Machine-learning estimates, not calculations

With ML-predicted r2SCAN+rVV10, we obtain for SrCaGe(001) covered by Zn(10-10) (remark: this method failed a lab check: work of separation) a W_sep of 1.3 J/m².
With ML-predicted r2SCAN+rVV10, we obtain for bcc W(100) covered by ZrB₁₂(111) a W_sep of 6.2 J/m².